Surrogate-model predictions

surrogate HSE gives the complex formed by O incorporated on the N sublattice and an interstitial vanadium atom in alpha-gallium(III) nitride an Eb (positive = bound) for O_{N}⁺ + vanadiumᵢ⁰ + e⁻ → (O_{N}-vanadiumᵢ)⁰ of 0.47 eV. estimated HSE06 predicts that the first-neighbour pair formed by the N-on-O substitution and Cu at a site normally held by Si in alpha-quartz SiO2 has a binding energy (attraction positive) for Cu_Si(-2) + N_O(0) → Cu_Si–N_O(-2) of 1.27 eV. estimated HSE06 predicts that the W_Al substitutional defect next to Sn occupying one Al site in corundum (Al2O3) has a binding energy (positive if they attract) (between neutral defects) of 0.86 eV. surrogate HSE06 predicts that the first-neighbour pair formed by P on the Si sublattice and Mg occupying one C site in 4H-SiC has a binding energy (positive if they attract) (Fermi level at mid-gap) of 1.69 eV. estimated HSE06 gives Sr on Hf's site next to interstitial Li in HfO2 (space group Pca21) a binding energy (attraction positive) for Sr_Hf(+1) + Li_i(+1) → Sr_Hf–Li_i(+2) of 0.2 eV. ML-HSE06 gives P at a Ga site next to a Be atom at an interstitial site in β-Ga2O3 an equilibrium binding energy at mid-gap of -0.97 eV. ML-estimated HSE predicts that Hf on Zr's site next to interstitial vanadium (V, which isn't a vacancy) in monoclinic ZrO2 (space group P21/c) has a binding energy (positive if they attract) (Hf_Zr(0) + vanadium_i(-1) → Hf_Zr–vanadium_i(-1)) of 0.1 eV. ML-estimated HSE06 gives Ga on the N site paired with a Cr_i interstitial in wurtzite AlN a binding energy with pair and constituents neutral of 2.33 eV.